Estimated by a model fitted to DFT

NdAlO3 (0001) (R-3c)/Cs2O (0001) (R-3m) interface
functional: ML-estimated r²SCAN+rVV10
work of separation: 0.58 J/m²

MoN (10-10) (P6_3mc)/BaMgF4 (010) (Cmc2_1) interface
functional: ML-estimated r²SCAN+rVV10
remark: this method failed a lab check: work of separation
work of separation: 0.67 J/m²

Ti-ended Mn5Si3-structured Ti5Si3 (0001) covered by Hf (0001)
functional: ML-estimated r²SCAN+rVV10
remark: this method has passed no lab check, and failed one on pairs that react
work of separation: 3.3 J/m²

RuAl2 (001) (Fddd)/CaMg2Bi2 (0001) (P-3m1) interface
functional: ML-estimated r²SCAN+rVV10
work of separation: 1.6 J/m²

LuS (100) (Fm-3m)/TaC (100) (Fm-3m) interface
functional: ML-estimated r²SCAN+rVV10
work of separation: 1.4 J/m²

LuRh2 (110) (Fd-3m)/Lu2WO6 (001) (P2/c) interface
functional: ML-estimated r²SCAN+rVV10
remark: this method failed a lab check: work of separation
work of separation: 2.57 J/m²

Al(001) on TiO2(101) (rutile structure)
functional: ML-estimated r²SCAN+rVV10
remark: this method failed a lab check: a work of adhesion's change between two substrates
work of separation: 1.36 J/m²

CoSi2 (111) (Fm-3m)/SrCuAs (10-12) (P6_3/mmc) interface
functional: ML-estimated r²SCAN+rVV10
remark: this method failed a lab check: work of separation
work of separation: 1.6 J/m²

R-3m PdCoO2(01-15) on Fd-3m LaRu2(111)
functional: ML-estimated r²SCAN+rVV10
work of separation: 3.28 J/m²

P6/mmm ScB2(0001) on Im-3m Nb(110)
functional: ML-estimated r²SCAN+rVV10
work of separation: 7.36 J/m²

ScTe (10-11) (P6_3/mmc)/Rh (111) (Fm-3m) interface
functional: ML-estimated r²SCAN+rVV10
work of separation: 3.6 J/m²

PrB6 (111) (Pm-3m)/Li (111) (Im-3m) interface
functional: ML-estimated r²SCAN+rVV10
work of separation: 1.56 J/m²

Al4C3 (0001) (R-3m)/Rb2PtC2 (10-10) (P-3m1) interface
functional: ML-estimated r²SCAN+rVV10
work of separation: 0.33 J/m²

A-type sesquioxide-structured La2O3 (0001) covered by Pd (001)
functional: ML-estimated r²SCAN+rVV10
remark: this method failed a lab check: a work of adhesion's change between two substrates
work of separation: 1.33 J/m²